{"compound": "amorphous Ga6Ge7Sb11Se76 (at.%)", "method": "ML-r2SCAN+D3", "remark": "a learned potential made the glass", "formation energy per atom (ΔEf) [eV per atom]": -0.1}